Estimated by a model fitted to DFT

* Pm-3m Ba3SnO(100) on R-3m KLaO2(10-14): ML-predicted r2SCAN+rVV10 (remark: this method failed a lab check: work of separation) work of separation W_sep 0.85 J/m2
* hexagonal Zr(0001) on tetragonal NbPd3(112): ML-predicted r2SCAN+rVV10 work of separation W_sep 4.18 J/m2
* tetragonal Mo5Si3(100) on cubic BaSe(100): ML-predicted r2SCAN+rVV10 (remark: this method failed a lab check: work of separation) work of separation W_sep 1.15 J/m2
* cubic BaS(100) on cubic RbCaF3(100): ML-predicted r2SCAN+rVV10 work of separation W_sep 0.98 J/m2
* Pm-3m ScRh3(110) on R-3m RbLaS2(10-11): ML-predicted r2SCAN+rVV10 (remark: this method failed a lab check: work of separation) work of separation W_sep 1.22 J/m2
* Sr-terminated orthorhombic perovskite-structured SrZrO3(101)/Sc(0001) interface: ML-predicted r2SCAN+rVV10 (remark: this method failed a lab check: a work of adhesion's change between two substrates) work of separation W_sep 1.45 J/m2
* Fm-3m Al(100) on Pnma P2O5(100): ML-predicted r2SCAN+rVV10 (remark: this method failed a lab check: work of separation) work of separation W_sep 0.29 J/m2
* tetragonal CoPt(001) on cubic ZrMo2(111): ML-predicted r2SCAN+rVV10 work of separation W_sep 5.31 J/m2
* trigonal Zr5Te6(11-20) on rhombohedral PtTe(0001): ML-predicted r2SCAN+rVV10 work of separation W_sep 0.95 J/m2
* I4/mmm MoSi2(001) on C2/m CuAl(10-1): ML-predicted r2SCAN+rVV10 work of separation W_sep 2.67 J/m2
* loellingite FeAs2(001) on tetragonal MnO2(100): ML-predicted r2SCAN+rVV10 work of separation W_sep 1.37 J/m2
* P6/mmm HfB2(0001) on P6/mmm ScB2(0001): ML-predicted r2SCAN+rVV10 work of separation W_sep 9.08 J/m2